Estimates, from a fitted model

aluminum gallium copper telluride (Al₀.₁Ga₀.₉CuTe₂) / ML-estimated energy gap / 1.63 eV
calcium iron phosphide (CaFe₄P₁₂) / ML-estimated energy gap / 0.44 eV
tin platinum oxide (SnPtO₄) / ML-estimated energy gap / 2.49 eV
Li₀.₂₅H₀.₇₅YO₂ / ML-estimated energy gap / 4.91 eV